Machine-learning estimates for real and hypothetical materials (not first-principles results)

With ML-DFT-HSE06, we obtain for the (001) surface plane of SrGaCl5 in No. 62 (from the bulk band edges) an ionization potential of 8.8 eV. Calculations on the (011) surface plane of HoBiIn2O6 in No. 26 (from the bulk band edges) with ML-DFT-r2SCAN (remark: 4f levels left out) yield an ionization potential of 5.7 eV. Calculations on the (101) surface plane of CaMgGe in No. 62 (from the bulk band edges) with ML-DFT-r2SCAN yield an ionization potential of 2.8 eV. With ML-DFT-HSE06, we obtain for the (01-1) surface plane of PbHf7O16 in No. 1 (from the bulk band edges) an ionization potential of 7.6 eV. Calculations on the (312) surface of La5Y3O12 in I212121 (from the bulk band edges) with ML-DFT-r2SCAN yield an ionization potential of 4.7 eV. With ML-DFT-HSE06, we obtain for the (100) surface plane of C11H8Br2N4 in No. 9 (from the bulk band edges) an ionization potential of 6.0 eV. With ML-DFT-r2SCAN, we obtain for the (010) surface plane of K3GeS3(NH2) in No. 2 (from the bulk band edges) an ionization potential of 4.1 eV. With ML-DFT-r2SCAN, we obtain for the (011) surface plane of C4H5CoN9 in No. 14 (from the bulk band edges) an ionization potential of 5.6 eV. With ML-r2SCAN+rVV10, we obtain for the (001) surface plane of BiAlS3 in No. 62 (from the bulk band edges) an ionization potential of 6.3 eV. With ML-DFT-r2SCAN, we obtain for the (11-2) surface plane of ScCrAg2S4 in No. 12 (from the bulk band edges) an ionization potential of 5.6 eV. With ML-r2SCAN+rVV10, we obtain for the (130) surface plane of LiV2O5 in No. 63 (from the bulk band edges) an ionization potential of 5.5 eV. Calculations on the (10-1) surface plane of Cu2GeMoO6 in No. 11 (from the bulk band edges) with ML-DFT-r2SCAN yield an ionization potential of 5.6 eV. With ML-r2SCAN+U, we obtain for the (0001) surface plane of CoP2O6 (cobalt(II) metaphosphate) in No. 162 (from the bulk band edges) an ionization potential of 6.7 eV. With ML-DFT-r2SCAN, we obtain for the (111) surface plane of HgGa2O4 in No. 227 (from the bulk band edges) an ionization potential of 5.9 eV. Calculations on the (001) surface plane of Ag4UO5 in No. 87 (from the bulk band edges) with ML-DFT-HSE06 yield an ionization potential of 5.8 eV. Calculations on the (100) surface of Sr4Hf3S10 in I4/mmm (from the bulk band edges) with ML-DFT-HSE06 yield an ionization potential of 5.3 eV.